Predictions of a model fitted to DFT for real and hypothetical materials

According to ML-r2SCAN, Sn2IrSc6 [C2/m, monoclinic] has a Drude plasma energy ħΩ_p of 1.99 eV.